All results below come from a machine-learned surrogate that estimates what the named method would give; none is a calculation or measurement. Some random noise has been added.

This section concerns a complex of the F interstitial and the Ti_C substitutional defect at nearest-neighbour separation in C (Fd-3m) (remark: all defects neutral), whose pairwise binding energy in ML-estimated HSE06 is 4.1 eV.
For reference, the ML-estimated HSE06 complex binding energy (sum of the two neutral formation energies minus that of the neutral pair) for substitutional vanadium on the Ga site and one Ca atom in place of a host Ga atom in adjacent positions in the In0.5Ga0.5As, with In and Ga in alternate (001) planes (the real alloy is mostly random) lattice is 1.0 eV.
The table lists the ML-estimated HSE06 binding energy (neutral pair relative to its separate neutral parts, positive if bound) for the Si-on-W substitution adjacent to Cr at a site normally held by W in WSe2 (P63/mmc) as 0.5 eV.
Density functional theory with ML-estimated HSE06 puts the defect-pair binding energy (all species neutral, positive for attraction) for interstitial S as a nearest neighbour of a single Ag atom replacing Ga in GaP at about 0.9 eV.
Our ML-estimated HSE06 estimate of the defect-pair binding energy for a defect pair in SiGe, ordered as zinc blende (the real alloy is random) with substitutional Co on the Ge site next to C occupying one Ge site (remark: all defects neutral) is about 0.0 eV.
ML-estimated HSE06 predicts the binding energy (cost of moving the two defects far apart, all species neutral) for Se occupying one Ge site in the first coordination shell of Sn occupying one Ge site in Ge (Fd-3m) to be 0.6 eV.
We report the ML-estimated HSE06 pair binding energy (neutral charge states, negative if unbound) for the nearest-neighbour configuration of Ge substituting for B and a vacant B site in BN (F-43m) as 5.1 eV.
Q: What is the ML-estimated HSE06 binding energy (energy released when two neutral defects form a neutral pair) for the nearest-neighbour configuration of the Li adatom and F on the Se sublattice in monolayer MoSe2? A: 1.3 eV.
Density functional theory with ML-estimated r2SCAN+rVV10 puts the work of separation (relaxed, with the impurity staying on whichever surface gives the lower energy) for Ba(110) in contact with LaB6(111) (calcium hexaboride structure) across an interface containing F at an areal density of 3.4 nm^-2 (remark: this method has passed no lab check, and failed one on pairs that react) at about 1.1 J/m².
For a substitutional B atom placed at the Cr3Ga-on-Si(111) interface (remark: an idealized interface), ML-estimated r2SCAN gives the segregation energy as about -0.8 eV.
According to ML-estimated r2SCAN, the segregation energy (minimum dopant energy over interface sites minus its energy within the semiconductor) for an extra N atom between lattice sites where Co meets Si(001) (remark: an idealized interface) equals -2.6 eV.
Entry for the 1NN complex of the Pt interstitial with Pd occupying one Cu site in Cu2O (Pn-3m) (remark: all defects neutral): ML-estimated HSE06 pair binding energy = 1.09 eV.
The ML-estimated HSE06 data give the neutral-interstitial binding energy for the F_i defect trapped by the vacancy-centred SnV cluster in germanium as 1.6 eV.
Estimated relaxed interfacial work of separation for TiN(001)/polar orthorhombic hafnia-type ZrO2(210) with an amount of C equivalent to 0.19 ML between film and substrate (remark: this method failed a lab check: a work of adhesion's change between two substrates) (ML-estimated r2SCAN+rVV10): about 1.1 J/m².
Here the defect binding energy (pair and separate parts all uncharged, positive means bound) for O at a site normally held by C paired with the Mn_Si substitutional defect at nearest-neighbour distance in 4H-SiC is given by ML-estimated HSE06 as 2.6 eV.
With the ML-estimated HSE06 functional, the neutral-pair binding energy for the nearest-neighbour configuration of one S atom in place of a host Si atom and a substitutional Ga atom in Si (Fd-3m) works out to 2.2 eV.
For the work of adhesion (energy per area to part the interface into relaxed surfaces, leaving the impurity where the energy is lower) for Cr(110) on WB(112) (α-MoB structure) with Cl at an areal density of 6.5 nm^-2 where the two meet (remark: this method has passed no lab check, and failed one on pairs that react), the ML-estimated r2SCAN+rVV10 value is 0.44 J/m2.
